Machine-learning estimates, not calculations

Q: What does ML-predicted r2SCAN+rVV10 give for Im-3m Nb(100) on P4/mmm TaRu(111)?
A: The ideal work of separation (W_sep) is 4.71 J m-2.